ML-r2SCAN shifted to the HSE06 gap gives orthorhombic Al2CaO4 in Ama2, No. 40 an α_dir(589 nm) of 0.0 per μm. ML-r2SCAN+rVV10 shifted to the HSE06 gap gives orthorhombic C5H5NaClN3O3 in P212121, No. 19 an α_dir(589 nm) of 0.0 per μm. ML-r2SCAN+rVV10 shifted to the HSE06 gap gives C12H10O2PbSb2 in P21/c an α_dir(589 nm) of 0.0 per μm. ML-r2SCAN shifted to the HSE06 gap predicts that orthorhombic PdPt4S5 in Cccm, No. 66 has an α_dir(589 nm) of 5.2 per μm. ML-r2SCAN shifted to the HSE06 gap gives SrNdCaRuO6 in Pc an α_dir(589 nm) of 0.0 per μm. ML-r2SCAN+rVV10 shifted to the HSE06 gap gives tetragonal RaSr3I8 in I4/mmm, No. 139 an α_dir(589 nm) of 0.0 per μm. ML-r2SCAN shifted to the HSE06 gap gives monoclinic Li2HfO3 in C2/c, No. 15 an α_dir(589 nm) of 0.0 per μm. ML-r2SCAN shifted to the HSE06 gap predicts that cubic LiEuAlCl6 in F-43m, No. 216 has an α_dir(589 nm) of 0.0 per μm. ML-r2SCAN+rVV10 shifted to the HSE06 gap gives hexagonal ordered Rb0.5Na0.5S in P-62m, No. 189 an α_dir(589 nm) of 0.0 per μm. ML-r2SCAN shifted to the HSE06 gap gives monoclinic Li10GeSi2O10 in C2/m, No. 12 an α_dir(589 nm) of 0.0 per μm. ML-r2SCAN+U shifted to the HSE06 gap gives orthorhombic NaMo3PHO8 in Cmcm, No. 63 an α_dir(589 nm) of 0.2 per μm. ML-r2SCAN shifted to the HSE06 gap gives trigonal Ba3NiGe2O8 in P-3m1, No. 164 an α_dir(589 nm) of 0.0 per μm.